These calculated values have been blurred a little, so none is exact.

Note on a vacancy–Cl defect pair (VO–ClO) in alpha-Al₂O₃: charge-state transition level (+3/+2) referenced to the VBM with approximate HSE06 is about 2.64 eV.
The E_mig within the (0 0 1) plane obtained with approximate r2SCAN for vacancy-mediated As diffusion on the N sublattice in wurtzite AlN (P6₃mc, singly positive) is 4.61 eV.
System: Sb hopping between interstitial positions in diamond-cubic C (Fd3̄m, singly positive, unpaired electrons: 2) (remark: The final single points moved r2SCAN's barrier by +0.16 eV, so it depends on the k-points, or on which electronic state a run finds; If the spin changes on the way, to 0 unpaired electrons, the barrier in r2SCAN could be as low as 5.20 eV; If the spin changes on the way, to 0 unpaired electrons, the barrier in HSE06 could be as low as 5.27 eV); functional: approximate r2SCAN; 3D migration barrier: about 6.08 eV.
The entry for O on C's site next to interstitial F in 4H-SiC (P63mc) records the approximate r2SCAN charge-state transition level (+1/0) referenced to the VBM as about 2.37 eV.
For a BeF₂(101̄0)/InSe(0001) [P6₃/mmc] stack, the Ec(BeF₂) - Ec(InSe) at the approximate r2SCAN+rVV10 with HSE06 band edges level of theory is about 3.56 eV.
